Estimated by a model fitted to DFT

At the estimated hybrid DFT (HSE06) level, a complex of Ca on the Ga site and Sc on the Ga site in gallium nitride shows a binding energy (positive if they attract) (between neutral defects) of 0.03 eV.

At the ML-estimated hybrid DFT (HSE06) level, a complex of O on the N site and interstitial C in aluminum nitride shows a binding energy (positive if they attract) (Fermi level at mid-gap) of 0.7 eV.

According to ML-predicted hybrid DFT (HSE06), Ca on Al's site next to O on Al's site in alpha-Al2O3 in R-3c has a binding energy (positive if they attract) (Ca_Al(-1) + O_Al(+1) → Ca_Al–O_Al(0)) of 1.48 eV.

At the ML-estimated hybrid DFT (HSE06) level, a complex of N on the O site and Sb on the Zn site in IGZO in #10 (an ordered alloy) shows a binding energy (positive if they attract) (N_O(+4) + Sb_Zn(+3) → N_O–Sb_Zn(+7)) of -2.75 eV.

At the ML-estimated hybrid DFT (HSE06) level, a complex of Be on the Hf site and Lu on the Hf site in monoclinic hafnium oxide shows a binding energy (positive if they attract) (between neutral defects) of 1.33 eV.

According to ML-estimated hybrid DFT (HSE06), a complex of Sc on the Si site and interstitial Cu in 4H-silicon carbide in #186 has a binding energy (positive if they attract) (Sc_Si(-1) + Cu_i(+1) → Sc_Si–Cu_i(0)) of 1.05 eV.

At the ML-estimated hybrid DFT (HSE06) level, B on Sn's site next to a vacancy of O in rutile SnO2 in P42/mnm shows a binding energy (positive if they attract) (B_Sn(0) + v_O(+2) → B_Sn–v_O(+2)) of 1.6 eV.

At the ML-predicted hybrid DFT (HSE06) level, a complex of interstitial C and interstitial N in cubic indium oxide shows a binding energy (positive if they attract) (Fermi level at mid-gap) of 1.23 eV.

According to ML-estimated hybrid DFT (HSE06), a complex of Re on the Mo site and Zn on the Mo site in 2H-molybdenum disulfide has a binding energy (positive if they attract) (Re_Mo(+1) + Zn_Mo(-1) → Re_Mo–Zn_Mo(0)) of 0.61 eV.

At the surrogate hybrid DFT (HSE06) level, a complex of F on the O site and interstitial Mn in monoclinic zirconia shows a binding energy (positive if they attract) (F_O(+1) + Mn_i(+4) → F_O–Mn_i(+5)) of -0.68 eV.

At the ML-hybrid DFT (HSE06) level, a complex of C on the O site and I on the O site in hexagonal germanium dioxide shows a binding energy (positive if they attract) (C_O(+3) + I_O(+1) → C_O–I_O(+4)) of -0.37 eV.

At the surrogate hybrid DFT (HSE06) level, a complex of substitutional Al and substitutional Bi in silicon shows a binding energy (positive if they attract) (between neutral defects) of 1.78 eV.

At the ML-estimated hybrid DFT (HSE06) level, a complex of substitutional Al and substitutional F in germanium shows a binding energy (positive if they attract) (Al_Ge(-1) + F_Ge(+2) → Al_Ge–F_Ge(+1)) of 1.63 eV.

According to estimated hybrid DFT (HSE06), a complex of interstitial Cl and interstitial Fe in gallium phosphide has a binding energy (positive if they attract) (between neutral defects) of 0.82 eV.

According to estimated hybrid DFT (HSE06), a vacancy of Ga next to interstitial N in beta-Ga2O3 in C2/m has a binding energy (positive if they attract) (v_Ga(-1) + N_i(+1) → v_Ga–N_i(0)) of 3.56 eV.

According to ML-estimated hybrid DFT (HSE06), a complex of Be on the Si site and interstitial Li in α-quartz silica in #154 has a binding energy (positive if they attract) (Be_Si(-1) + Li_i(+1) → Be_Si–Li_i(0)) of 1.85 eV.